Within an ML model of the study of adsorption in HSE06+D4 (starting from r2SCAN's structures), the (0 0 1) surface plane of ErNi2P2 (erbium nickel phosphide) (I4/mmm, no. 139) is found to have a ΔE_N* (HSE06+D4) of -1.05 eV.